Right, the ML-estimated fundamental band gap of Rb3HfInI4Br6 is 2.6 eV.

ML-estimated ion-clamped dielectric constant of SrFe4P12 is 22 at RT.

The ML-estimated formation enthalpy of CeMnCoCu2Ge3 is usually quoted as -0.42 eV/atom.

material=Ca5Al2V6, property=ML-estimated total thermal conductivity, value=5.1 W/(m K)

The ML-estimated polycrystalline bulk modulus associated with Rb3TbCl6 is 24.4 GPa.

ZnGaF5 has a room-temperature ML-estimated ε_0 of 7.5.

Specification: ML-estimated thermal conductivity κ of Cs2B3Te3Cl2F29, 0.215 W/mK

The room-temperature ML-estimated elastic constant C44 of Ag0.94Au0.06 is 53 GPa.